crystal & space group & system & functional & result \\
\hline
Zn3BeO4 & Pmn2_1 & - & ML-r²SCAN & Young's modulus E 163 GPa \\
ONiPt & C2/m & - & ML-r²SCAN & optical reflectivity R at 450 nm 46.8 % \\
Cs2NpO2I4 & C2/m & - & ML-r2SCAN+rVV10 & separation of the two highest valence bands in the VBM spin channel 0.097 eV \\
Ti4SbGaN2 & P-6m2 & - & ML-r²SCAN & Fermi velocity vF (rms) 3.95 ×10⁵ m/s \\
BaLaCu2Ga2 & P-3m1 & - & ML-r²SCAN & luminous transmittance of a 10 nm thick film 41.3 % \\
RuTi2O5 & C2/m & - & ML-HSE & largest local moment 0.66 μB \\
skutterudite CeOs4Sb12 & - & - & ML-r²SCAN & Fermi velocity vF (rms) 1.88 ×10⁵ m/s \\
Ba7MgMn6P2O23 & P-1 & at 300 K & ML-r2SCAN+U & median MFP of heat-carrying phonons 9.9 nm \\